Surrogate-model predictions

Task: estimate the ML-predicted r2SCAN+rVV10 result for Fd-3m HfMo2(100) on I4/m Zr5Te4(110).
Answer: work of separation per unit area 2.25 J/m²

Q: What does ML-predicted r2SCAN+rVV10 give for I-42d CuAlSe2(110) grown on Fm-3m CdF2(110)?
A: The work of separation per unit area is 1.44 J/m².

Q: What does ML-predicted r2SCAN+rVV10 give for Ba(110) on Al-ended Ta2AlC(0001) (211 MAX structure) (remark: this method has passed no lab check, and failed one on pairs that react)?
A: The interface separation energy is 1.75 J/m².

Q: What does ML-predicted r2SCAN+rVV10 give for P6/mmm LaCu2(0001) on Im-3m Na(110)?
A: The work of separation per unit area is 1.3 J/m².

Q: What does ML-predicted r2SCAN+rVV10 give for R32 Ni3S2(21-31) grown on Fm-3m NaBr(110) (remark: this method failed a lab check: work of separation)?
A: The work of separation per unit area is 0.37 J/m².

Q: What does ML-predicted r2SCAN+rVV10 give for P63/mmc Ru(0001) on Cmcm AgCuS(001) (remark: this method failed a lab check: work of separation)?
A: The work of separation per unit area is 2.71 J/m².

Q: What does ML-predicted r2SCAN+rVV10 give for Cu(111) in contact with O-terminated PdCoO2(0001) (delafossite structure) (remark: this method has passed no lab check, and failed one on pairs that react)?
A: The interface separation energy is 3.05 J/m².

Q: What does ML-predicted r2SCAN+rVV10 give for I4/mcm Mo2B(001) grown on R32 Ni3S2(10-11)?
A: The work of separation per unit area is 3.87 J/m².

Task: estimate the ML-predicted r2SCAN+rVV10 result for Pm-3m HoRh(111) grown on P-31m Ta2N(10-10).
Answer: work of separation per unit area 3.84 J/m²

Q: What does ML-predicted r2SCAN+rVV10 give for CuAu(101) in contact with PdSi(011) (MnP structure) (remark: this method has passed no lab check, and failed one on pairs that react)?
A: The interface separation energy is 2.42 J/m².

Task: estimate the ML-predicted r2SCAN+rVV10 result for Fd-3m SrPd2(100) grown on P4/mmm Sr2Nb5O9(001).
Answer: work of separation per unit area 1.46 J/m²

Task: estimate the ML-predicted r2SCAN+rVV10 result for Pm-3m MgPd(111) on Pm-3m YPd3(111).
Answer: work of separation per unit area 2.72 J/m²

Q: What does ML-predicted r2SCAN+rVV10 give for P63/mmc Mo2GaC(0001) grown on Fm-3m MnSe(100) (remark: this method failed a lab check: work of separation)?
A: The work of separation per unit area is 2.32 J/m².

Q: What does ML-predicted r2SCAN+rVV10 give for Pm-3m ScPd3(100) grown on P-4m2 AlGaAs2(100) [zincblende (110)] (remark: this method failed a lab check: work of separation)?
A: The work of separation per unit area is 2.28 J/m².

Task: estimate the ML-predicted r2SCAN+rVV10 result for R-3m PdCoO2(01-12) grown on C2/m BaBiO3(10-1) (remark: this method failed a lab check: work of separation).
Answer: work of separation per unit area 1.53 J/m²

Task: estimate the ML-predicted r2SCAN+rVV10 result for Fm-3m TiC(100) grown on P6/mmm TiB2(10-12).
Answer: work of separation per unit area 4.19 J/m²